Machine-learning estimates, not calculations

* hexagonal TaB₂(101̄1)/pyrite-type PdAs₂(110): ML-predicted r2SCAN+rVV10 work of separation W_sep 1.9 J/m2
* cubic Mo₃Si(100)/α-Pt₂Si(101): ML-predicted r2SCAN+rVV10 work of separation W_sep 3.8 J/m2
* K(110)/BeAl₂O₄(100) (olivine type) interface: ML-predicted r2SCAN+rVV10 (remark: this method failed a lab check: a work of adhesion's change between two substrates) work of separation W_sep 1 J/m2
* Mo(110) on OsB2(210) (ruthenium diboride structure): ML-predicted r2SCAN+rVV10 (remark: this method has passed no lab check, and failed one on pairs that react) work of separation W_sep 4.6 J/m2
* F-43m InP(100) on P4/nmm SmSF(001): ML-predicted r2SCAN+rVV10 work of separation W_sep 0.5 J/m2
* hexagonal Ti(0001)/cubic TbHg(100): ML-predicted r2SCAN+rVV10 work of separation W_sep 3.1 J/m2
* R-3 MgPdF6(01-12) on C2/c SnNb2O6(100): ML-predicted r2SCAN+rVV10 work of separation W_sep 1.6 J/m2
* cubic YPt₃(100)/hexagonal YB₂(112̄0): ML-predicted r2SCAN+rVV10 work of separation W_sep 4.1 J/m2
* face-centered cubic Ag(111)/tetragonal BaZrN₂(001): ML-predicted r2SCAN+rVV10 (remark: this method failed a lab check: work of separation) work of separation W_sep 0.9 J/m2
* tetragonal TiAlN₂(001) [rock salt (100)]/monoclinic As₂Te₃(001): ML-predicted r2SCAN+rVV10 (remark: this method failed a lab check: work of separation) work of separation W_sep 1.5 J/m2
* cubic TaC(100)/orthorhombic SrCaGe(101): ML-predicted r2SCAN+rVV10 (remark: this method failed a lab check: work of separation) work of separation W_sep 1.3 J/m2
* I4/mmm SnF4(001) on I-42m Cu2ZnGeSe4(001): ML-predicted r2SCAN+rVV10 work of separation W_sep 0.4 J/m2
* cubic CoSi₂(111)/cubic LaMg(110): ML-predicted r2SCAN+rVV10 work of separation W_sep 3 J/m2
* I4/mcm Co2B(110) on P6/mmm YGa2(11-20): ML-predicted r2SCAN+rVV10 work of separation W_sep 4 J/m2
* tetragonal TiAl₃(101)/hexagonal AuSn(101̄1): ML-predicted r2SCAN+rVV10 work of separation W_sep 2.5 J/m2
* I4/mmm Mn2Au(001) on P-3m1 SrMg2Sb2(0001): ML-predicted r2SCAN+rVV10 (remark: this method failed a lab check: work of separation) work of separation W_sep 1.6 J/m2